Machine-learning estimates for materials that may not exist (not calculations)

We ran ML-r²SCAN on the (111) facet of Ir8 Lu5 Si20 Y5 (C2/c) and found that its r2SCAN-calculated hydrogen adsorption energy ΔE_H is -0.8 eV.

When the (011) facet of Ca2 Co3 In6 La1 Ru3 (P1) is calculated with ML-RPBE, the RPBE adsorption energy of NH$_2$ is -0.5 eV.

We ran an ML model of the study of adsorption in HSE06+D4 (starting from r2SCAN's structures) on the (211) surface of ZrSn (P4/mmm) and found that its HSE06+D4 adsorption energy of hydrogen is -0.6 eV.

We ran an ML model of the study of adsorption in HSE06 (starting from r2SCAN+rVV10's structures) on the (001) facet of In2 Mg2 Se5 (Pm) and found that its ΔE_O* (HSE06) is 2.3 eV.

When the (011) surface of RbNiUSe3 (Cmcm) is calculated with ML-RPBE, the adsorption energy of atomic nitrogen at the GGA-RPBE level is 0.5 eV.

When the (110) facet of ordered ScGe$_{0.25}$Si$_{1.75}$ (Pmn2$_1$) is calculated with ML-RPBE, the adsorption energy of atomic nitrogen at the GGA-RPBE level is -1.0 eV.

We ran an ML model of the study of adsorption in HSE06 (starting from r2SCAN's structures) on the (001) facet of Au2 Cu6 V4 Y1 (Immm) and found that its ΔE_H* (HSE06) is -0.6 eV.

We ran an ML model of the study of adsorption in HSE06 (starting from r2SCAN's structures) on the (103) facet of Pt1 Re2 Ti3 (P4/mmm) and found that its E$_{ads}$ of OH (HSE06) is -2.0 eV.

We ran ML-RPBE on the (114) surface of NiRhIn2 (P4/mmm) and found that its RPBE adsorption energy of OH is 0.3 eV.

When the (001) facet of Ba4 Cd1 O12 W2 Zn1 (C2) is calculated with an ML model of the study of adsorption in HSE06 (starting from r2SCAN's structures), the E$_{ads}$ of CO (HSE06) is -0.6 eV.

We ran ML-BEEF-vdW, on RPBE's structures on the (100) facet of Co2 Mo1 Rh1 (Pm$\bar{3}$m) and found that its ΔE$_{ads}$ of S* (DFT, BEEF-vdW) is -2.7 eV.

We ran an ML model of the study of adsorption in HSE06 (starting from r2SCAN+rVV10's structures) on the (-112) surface of Ag5Zr2F13 (P-1) and found that its E$_{ads}$ of CO (HSE06) is -0.7 eV.

We ran ML-RPBE on the (01$\bar{1}$8) facet of As1 S3 Sm4 (R$\bar{3}$m) and found that its adsorption energy of atomic hydrogen at the GGA-RPBE level is 0.2 eV.

When the (10-12) surface of Th2Na3Ga (P63/mmc) is calculated with ML-RPBE, the adsorption energy of atomic oxygen at the GGA-RPBE level is -2.6 eV.

When the (010) facet of Bi2 Pt3 (Ibam) is calculated with ML-RPBE, the RPBE adsorption energy of OH is 0.7 eV.

We ran an ML model of the study of adsorption in HSE06 (starting from r2SCAN's structures) on the (010) facet of Bi1 O11 Ra2 V3 (P$\bar{1}$) and found that its ΔE_H* (HSE06) is -0.1 eV.

We ran ML-BEEF-vdW, on RPBE's structures on the (0001) facet of Ir2 Ni1 (P$\bar{3}$m1) and found that its ΔE$_{ads}$ of S* (DFT, BEEF-vdW) is -1.6 eV.

When the (117) facet of Mn1 V4 (Fmmm) is calculated with ML-RPBE, the adsorption energy of atomic carbon at the GGA-RPBE level is 0.6 eV.

We ran an ML model of the study of adsorption in HSE06 (starting from r2SCAN's structures) on the (102) facet of Ge1 Ni1 Pt4 (Amm2) and found that its ΔE_H* (HSE06) is -0.7 eV.

When the (001) facet of As1 Pd5 Sn1 (P4/mmm) is calculated with ML-r²SCAN, the r2SCAN-calculated adsorption energy E$_{ads}$ for SH is -0.8 eV.

We ran an ML model of the study of adsorption in HSE06 (starting from r2SCAN+rVV10's structures) on the (121) facet of O3 Sc2 (Pbcn) and found that its ΔE_S* (HSE06) is 0.3 eV.

When the (001) facet of C2 La2 S1 (C2/c) is calculated with an ML model of the study of adsorption in HSE06+D4 (starting from r2SCAN's structures), the E$_{ads}$ of OH (HSE06+D4) is -1.7 eV.

We ran an ML model of the study of adsorption in HSE06 (starting from r2SCAN's structures) on the (110) surface of AgI3O8 (Pna21) and found that its E$_{ads}$ of OH (HSE06) is 1.7 eV.

When the (001) facet of Ta9 Te8 (P1) is calculated with an ML model of the study of adsorption in HSE06+D4 (starting from r2SCAN's structures), the HSE06+D4 adsorption energy of hydrogen is -0.6 eV.

We ran an ML model of the study of adsorption in HSE06+D4 (starting from r2SCAN's structures) on the (001) facet of Au18 Ca12 Cu5 Zn10 (Cm) and found that its HSE06+D4 adsorption energy of oxygen is -0.4 eV.

When the (110) facet of Ga3 Mo1 (Fm$\bar{3}$m) is calculated with ML-r²SCAN, the r2SCAN-calculated fluorine adsorption energy ΔE_F is -0.8 eV.

When the (11$\bar{2}$1) facet of Co1 Mo1 P1 (P$\bar{6}$2m) is calculated with ML-RPBE, the adsorption energy of atomic carbon at the GGA-RPBE level is 1.6 eV.

We ran ML-BEEF-vdW, on RPBE's structures on the (100) facet of Hf1 Li1 Zn4 (F$\bar{4}$3m) and found that its ΔE$_{ads}$ of H* (DFT, BEEF-vdW) is -0.5 eV.

When the (0001) surface of Ag5Cl (P-3m1) is calculated with an ML model of the study of adsorption in HSE06+D4 (starting from r2SCAN's structures), the HSE06+D4 adsorption energy of hydrogen is -0.1 eV.

We ran ML-RPBE on the (001) facet of Dy1 Si2 Zr2 (I4/mmm) and found that its adsorption energy of atomic carbon at the GGA-RPBE level is 1.9 eV.

We ran ML-r²SCAN on the (20$\bar{2}$1) facet of N1 Ti2 Zn6 (P$\bar{3}$m1) and found that its r2SCAN-calculated hydrogen adsorption energy ΔE_H is -0.5 eV.

We ran an ML model of the study of adsorption in HSE06 (starting from r2SCAN's structures) on the (131) surface of PrFeGe2 (Cmcm) and found that its ΔE_F* (HSE06) is -1.5 eV.